Estimated by a model fitted to DFT

formula, case, method, remark, transition level above valence band (-5/-6) [eV]
polar orthorhombic HfO2, nearest-neighbour pair of a single O atom replacing Hf and La substituting for Hf, ML-HSE06, shallow levels aren't counted, 5.55